Machine-learning estimates, not calculations

formula, method, work of separation [J/m²]
rhombohedral B6P(10-11) on cubic PtAs2(110), ML-estimated r2SCAN+rVV10, 3.7